# A fitted model's guesses for possibly hypothetical materials

AgPdP3O9 (R3)
functional: ML-r²SCAN+U shifted to the HSE06 gap
ordinary refractive index at 589 nm: 1.76

CoGaIn2O6 (R3)
functional: ML-r2SCAN meta-GGA
Young's modulus E: 228 GPa

VInNi14Sb3Pd9 (Pm)
functional: ML-r2SCAN meta-GGA
maximum plasma energy ħω_p: 3.13 eV

Ho3Ir3La8 (Immm)
functional: ML-r2SCAN meta-GGA
reflectance at 650 nm: 57.0 %

Sn2Ce (Cmmm)
functional: ML-r2SCAN meta-GGA
VLT (10 nm film): 24.7 %

Cu2Fe6O (P21/c)
functional: ML-r2SCAN meta-GGA
remark: probably metallic, and in good metals electrons carry most of the heat
amorphous limit of the lattice thermal conductivity: 1.19 W/m-K

hexagonal Pd2Si(10-10) on cubic InAs(110)
functional: ML-r²SCAN+rVV10 with HSE06 band edges
remark: this method failed a lab check
p-type Schottky barrier: 0.56 eV

BiPdSr (P63mc)
functional: ML-r²SCAN+rVV10
DOS at EF with SOC: 0.618 per eV per atom